In0.9375Ga0.0625P/Al0.3125Ga0.6875As0.1875P0.8125 on GaAs(110)
functional: ML-HSE06 + spin-orbit coupling
remark: this method failed a lab check
CBM of Al0.3125Ga0.6875As0.1875P0.8125 relative to In0.9375Ga0.0625P: 0.30 eV